The (010) surface of AgRh2 in Immm was studied in ML-r2SCAN meta-GGA, where its work function equals 4.6 eV.
AgLa3SiSe7 in P63 was studied in ML-r²SCAN and r²SCAN+rVV10, where its static permittivity equals 16.
Within an ML model of the study of a defect (r²SCAN, against HSE06's band edges), interstitial nickel in SrSiO3 in C2/c (remark: further charges may be stable) is found to have a defect's formation energy in mid-gap, under the growth that favours it of 2.1 eV.
The (001) surface of Ca4Nb2O9 in P21/c (from the bulk band edges) was studied in ML-r2SCAN meta-GGA, where its ionization energy equals 5.7 eV.